In place of calculations or measurements, all entries below give a machine-learned model's estimate of what the named method would yield. Some random noise has been added.

For the fluorine interstitial sitting between the RhGe film and the Si(001) surface (remark: an idealized interface), ML-predicted r²SCAN gives the dopant segregation energy (best interface site relative to the semiconductor interior, negative if the interface is preferred) as about -1.9 eV.
The ML-predicted r²SCAN number for the interfacial segregation energy (energy at the preferred interface site, taking the semiconductor interior as zero) of interstitial ruthenium where Ir₂Si meets SiGe(001) (remark: an idealized interface) is -2.0 eV.
Entry for a substitutional selenium atom at the Cr₃Si/Si(001) interface (remark: an idealized interface): ML-predicted r²SCAN dopant segregation energy = -2.0 eV.
Question: For the Ru_i defect at the In/SiGe(001) interface (remark: an idealized interface), what is the segregation energy in ML-predicted r²SCAN? Answer: -0.88 eV.
This section concerns the chromium interstitial at the Si(110) face beneath a layer of V₃Si (A15) (remark: an idealized interface), whose segregation energy (negative when the best interface site is more stable than a site inside the semiconductor) in ML-predicted r²SCAN is -2.14 eV.
In this work, the interfacial dopant segregation energy for one titanium atom in an interstitial position at the plane of contact between LaCu₂ (relaxed from COD 1524225) and Si(111) (remark: an idealized interface) at the ML-predicted r²SCAN level is about -1.0 eV.
Within ML-predicted r²SCAN, the best-site segregation energy for the CoSi (FeSi type)/Si(110) interface with one arsenic atom in place of a host Si atom (remark: an idealized interface) comes to -0.8 eV.
Turning to the manganese interstitial placed at the Lu₃Si₅ (AlB2 type with ordered vacancies)-on-Ge(110) interface (remark: an idealized interface), the ML-predicted r²SCAN interfacial dopant segregation energy amounts to -3.30 eV.
Density functional theory with ML-predicted r²SCAN puts the best-site segregation energy (interface minus semiconductor interior) for the gold interstitial at the interface of SiGe(001) with an overlayer of Pb (remark: an idealized interface) at -2.6 eV.
The ML-predicted r²SCAN number for the bulk-to-interface segregation energy of the aluminum-on-Ge substitution at the boundary between Ge(001) and a film of Hf₂Si (CuAl2 type) (remark: an idealized interface) is -0.75 eV.
Applied to the ZrSi₂/SiGe(110) heterointerface hosting substitutional boron (remark: an idealized interface), ML-predicted r²SCAN gives the dopant segregation energy as -1.13 eV.
With the ML-predicted r²SCAN functional, the interfacial segregation energy for an interstitial lithium atom where YGa₂ meets Si(001) (remark: an idealized interface) works out to -0.51 eV.
Entry for the Hf₅Sn₃/SiGe(001) heterointerface hosting substitutional tin on the Si site (remark: an idealized interface): ML-predicted r²SCAN interfacial dopant segregation energy = -0.5 eV.
Density functional theory with ML-predicted r²SCAN puts the segregation energy (best interface site versus semiconductor bulk, negative values favour pile-up) for the EuSi₂ (ThSi2 type)/Si(001) interface with scandium at an interstitial site (remark: an idealized interface) at about -2.2 eV.
Within ML-predicted r²SCAN, the minimum segregation energy (interface minus semiconductor interior, at the most favourable site) for an interstitial tantalum atom at the interface of TiB₂ (AlB2 type) on Si(111) (remark: an idealized interface) comes to -2.1 eV.
With exchange and correlation described by ML-predicted r²SCAN, the interfacial dopant segregation energy for a substitutional silicon atom at the interface of YSi on Ge(001) (remark: an idealized interface) is -0.28 eV.
The bulk-to-interface transfer energy (dopant energy at the best interface site minus that in the semiconductor) for a substitutional phosphorus atom at the plane of contact between Ba₀.₈La₀.₂O₁.₁ and Si(001) (remark: an idealized interface; a learned potential made the glass), according to ML-predicted r²SCAN, is -0.6 eV.
